# Estimates from a network trained on simulations for known or invented materials (not simulated directly)

According to an ML model of a learned potential, amorphous Si79Sc12Y9 oxide has a density of 2.56 g/cm³.

At the ML model of a learned potential level, Sb–Te–Se–S glass (26 at.% Sb, 43 at.% Te, 15 at.% Se and 16 at.% S) shows a density of 5.35 g/cm³.

According to an ML model of a learned potential, amorphous Sb oxynitride with 12% N has a density of 4.93 g/cm³.

According to an ML model of a learned potential, silicon aluminum titanium oxide glass (Al/(Si+Al+Ti) = 0.1, Ti/(Si+Al+Ti) = 0.09) has a density of 2.24 g/cm³.

At the ML model of a learned potential level, amorphous Si40La40Mg15Ti5 oxynitride with 31% N shows a density of 4.61 g/cm³.

According to an ML model of a learned potential, silicon tungsten oxide glass (W/(Si+W) = 0.06) has a density of 2.41 g/cm³.

At the ML model of a learned potential level, amorphous Ge67Mg33 oxide shows a density of 3.46 g/cm³.

At the ML model of a learned potential level, Si–As–Te–S glass (37 at.% Si, 9 at.% As, 47 at.% Te and 7 at.% S) shows a density of 3.96 g/cm³.

At the ML model of a learned potential level, amorphous Mg68As17Sc15 oxide shows a density of 3.40 g/cm³.

At the ML model of a learned potential level, Ge–As–Sb–Te–Se glass (18 at.% Ge, 23 at.% As, 29 at.% Sb, 9 at.% Te and 21 at.% Se) shows a density of 5.26 g/cm³.

At the ML model of a learned potential level, Si-La-Ta-O-N glass (cation ratio Si:La:Ta = 43:37:20, N/(N+O) = 0.22) shows a density of 5.39 g/cm³.

At the ML model of a learned potential level, Al–Ga–As–Te–Se glass (13 at.% Al, 12 at.% Ga, 7 at.% As, 53 at.% Te and 15 at.% Se) shows a density of 4.98 g/cm³.

According to an ML model of a learned potential, amorphous La61Al28Si11 oxide has a density of 5.10 g/cm³.

At the ML model of a learned potential level, Ge–Si–Se glass (26 at.% Ge, 5 at.% Si and 69 at.% Se) shows a density of 3.74 g/cm³.

According to an ML model of a learned potential, silicon tantalum oxide glass (Ta/(Si+Ta) = 0.04) has a density of 2.39 g/cm³.

At the ML model of a learned potential level, SiSrScAlOx glass (Si:Sr:Sc:Al = 61:24:9:6) shows a density of 2.99 g/cm³.